Neither calculated nor measured, every value below is a machine-learned model's estimate of what the named method would find. Some random noise has been added.

The relaxed separation work (lower of the values for leaving the impurity on the film or on the substrate) obtained with ML-estimated r²SCAN+rVV10 for Ag(111) on rutile-type RuO₂(110) with an amount of F equivalent to 0.73 ML where the two meet (remark: this method has passed no lab check, and failed one on pairs that react) is 1.51 J/m2.
In ML-estimated r²SCAN+rVV10, the relaxed separation energy per unit area associated with a layer of Ni(001) on a substrate of rock salt-type LiF(110) with 3.7 atoms/nm² of Cr sandwiched between them (remark: this method failed a lab check: a work of adhesion's change between two substrates) is 1.3 J/m2.
At the ML-estimated HSE level, the association energy (neutral defects, > 0 is attractive) for the arsenic-nickel pair (AsO–NiTi) in antiferrodistortive SrTiO$_3$ is 2.1 eV.
The ML-estimated HSE value of the binding energy (positive if they attract) (between neutral defects) for a nearest-neighbor F_O–Li_i pair in Mg1 O1 (Fm-3m) is 0.0 eV.
We report the ML-estimated r²SCAN+rVV10 impurity-modified work of separation for Ag(001) bonded to TiSi₂(111) (C49 type) with F at a dose of 1.3e15 cm^-2 in between (remark: this method has passed no lab check, and failed one on pairs that react) as 0.9 J/m2.
[ML-estimated HSE] The total binding energy (fully separated minus clustered, neutral charge states throughout) for the N3BiV complex in diamond cubic Si is about 9.6 eV.
